{"compound": "CeRhIrPt", "space_group": "P3m1, No. 156", "method": "ML-DFT (r2SCAN)", "volume dependence of the magnetic moment, ∂ln m/∂ln V": 6.37}